Within ML-r2SCAN+rVV10, a tetragonal PbBrF (001)/trigonal BaZnO₂ (0001) junction (remark: this method failed a lab check) is found to have an ideal work of separation of 0.70 J/m2. Within ML-r2SCAN+rVV10, a cubic KMgF₃ (110)/cubic PbS (100) junction (remark: this method failed a lab check) is found to have an ideal work of separation of 0.37 J/m2.